platinum in Fm3̄m, isolated S solute atom | ML-DFT (r2SCAN) | heat of solution from its element 1.8 eV
iridium in Im3̄m, isolated Si solute atom | ML-DFT (r2SCAN) | heat of solution from its element -0.5 eV